# Estimates from a network trained on simulations for known or invented materials (not calculations)

Compound	Symmetry	Functional	Remark	Result
Cu₂Cr₃TaS₈	Pmma	ML-DFT-HSE06	-	estimated bandgap 0.00 eV
amorphous silicon zirconium potassium oxide (Zr/(Si+Zr+K) = 0.29, K/(Si+Zr+K) = 0.17)	-	ML-r²SCAN+rVV10	a learned potential made the glass	Young's modulus E 61 GPa